These calculated values have been blurred a little, so none is exact

At the approximate r2SCAN level, vacancy-mediated La_In (V_In partner) in charge state -3 in InP [F-43m] (zinc-blende) (remark: The r2SCAN search in 216 sites also met a path whose top is at only about 1.9 eV) shows a migration barrier (in all three dimensions) of 2.1 eV.

At the approximate HSE06 level, a nearest-neighbor pair of a H atom at an interstitial site and a H interstitial in zinc-blende AlAs shows a fixed-charge binding energy for H_i(-1) + H_i(+1) → H_i–H_i(0) of 1.53 eV.

According to approximate HSE06, a complex of Be on the Si site and substitutional Ti on the Si sublattice in 4H-SiC has a binding energy, neutral complex from neutral partners of -0.15 eV.

According to approximate r2SCAN, Y hopping via vacancies in TiO2 [I41/amd] (anatase, on Ti's site, paired with a vacancy of Ti, charge -5) (remark: The guest and the vacancy have formal charges of one sign, so they may repel, and be kept together only by the definition) has a long-range migration barrier (along [0 1 0]) of 2.92 eV.